Neural-network predictions for known or invented materials:

Compound, Method, Result
"tetragonal InPS4(100)/tetragonal BaTiO3(100) interface, fit 2", ML-r2SCAN+rVV10 with HSE06 band edges, ΔEv (InPS4 relative to BaTiO3) -0.53 eV
monoclinic LaNbO4(110)/cubic PbTe(111) interface, ML-r2SCAN+rVV10 with HSE06 band edges, ΔEv (LaNbO4 relative to PbTe) -2.83 eV
Fm-3m CaO(100) on P63mc BeO(10-10), ML-r2SCAN+rVV10 with HSE06 band edges, ΔEv (CaO relative to BeO) 1.49 eV
cubic Xe(100)/cubic SrTe(100) interface, ML-r2SCAN+rVV10 with HSE06 band edges, ΔEv (Xe relative to SrTe) -3.85 eV
rhombohedral CuAlO2(01-12)/SiO2(100) (P41212) interface, ML-r2SCAN+rVV10 with HSE06 band edges, ΔEv (CuAlO2 relative to SiO2) 2.86 eV
tetragonal AlInAs2(001) [zincblende (100)]/hexagonal BaAgP(10-10) interface, ML-r2SCAN+rVV10 with HSE06 band edges, ΔEv (AlInAs2 relative to BaAgP) -0.72 eV
cubic AlP(110)/rhombohedral TiNb3O6(10-11) interface, ML-r2SCAN+rVV10 with HSE06 band edges, ΔEv (AlP relative to TiNb3O6) -0.08 eV
F-43m AlP(100) on Pna21 CdP2(100), ML-r2SCAN+rVV10 with HSE06 band edges, ΔEv (AlP relative to CdP2) -0.40 eV
wolframite InNbO4(010)/cation-ordered rock-salt Li3NbO4(110) interface, ML-r2SCAN+rVV10 with HSE06 band edges, ΔEv (InNbO4 relative to Li3NbO4) 0.01 eV
trigonal SrMg2As2(10-11)/cubic C(110) interface, ML-r2SCAN+rVV10 with HSE06 band edges, ΔEv (SrMg2As2 relative to C) 0.84 eV
"tetragonal Si3Ge(112) [diamond structure (110)]/orthorhombic BaTiO3(100) interface, fit 2", ML-r2SCAN+rVV10 with HSE06 band edges, ΔEv (Si3Ge relative to BaTiO3) 2.93 eV
"chalcopyrite MgGeP2(110)/orthorhombic Zn2SnO4(001) [spinel (100)] interface, fit 2", ML-r2SCAN+rVV10 with HSE06 band edges, ΔEv (MgGeP2 relative to Zn2SnO4) 1.87 eV
Fddd Ag2SO4(011) on P63/mmc MoTe2(0001), ML-r2SCAN+rVV10 with HSE06 band edges, ΔEv (Ag2SO4 relative to MoTe2) -0.97 eV
cubic RbI(110)/tetragonal SrO2(001) interface, ML-r2SCAN+rVV10 with HSE06 band edges, ΔEv (RbI relative to SrO2) 0.07 eV
"monoclinic AlWO4(20-1)/rhombohedral AlF3(10-14) interface, fit 2", ML-r2SCAN+rVV10 with HSE06 band edges, ΔEv (AlWO4 relative to AlF3) 4.40 eV
Fm-3m SrCl2(111) on Fm-3m K2SiF6(111), ML-r2SCAN+rVV10 with HSE06 band edges, ΔEv (SrCl2 relative to K2SiF6) 2.05 eV
tetragonal MgF2(110)/monoclinic ScTaO4(110) interface, ML-r2SCAN+rVV10 with HSE06 band edges, ΔEv (MgF2 relative to ScTaO4) -2.49 eV
monoclinic InGa3N4(010) [wurtzite (11-20)]/tetragonal AlGaAs2(112) [zincblende (110)] interface, ML-r2SCAN+rVV10 with HSE06 band edges, ΔEv (InGa3N4 relative to AlGaAs2) -1.11 eV
Fm-3m KCl(100) on I-42d CuPN2(101), ML-r2SCAN+rVV10 with HSE06 band edges, ΔEv (KCl relative to CuPN2) -1.71 eV
F-43m TiNiSn(100) on Fm-3m ZrO2(111), ML-r2SCAN+rVV10 with HSE06 band edges, ΔEv (TiNiSn relative to ZrO2) 3.41 eV
cubic HfO2(110)/cubic AlP(110) interface, ML-r2SCAN+rVV10 with HSE06 band edges, ΔEv (HfO2 relative to AlP) -2.88 eV
cubic ZnGa2O4(100)/zinc-blende AlSb(110) interface, ML-r2SCAN+rVV10 with HSE06 band edges, ΔEv (ZnGa2O4 relative to AlSb) -3.45 eV
orthorhombic BiInO3(100)/orthorhombic Ca2SiO4(100) interface, ML-r2SCAN+rVV10 with HSE06 band edges, ΔEv (BiInO3 relative to Ca2SiO4) 0.70 eV
tetragonal YPO4(110)/tetragonal Sr3Ti2O7(001) interface, ML-r2SCAN+rVV10 with HSE06 band edges, ΔEv (YPO4 relative to Sr3Ti2O7) -1.81 eV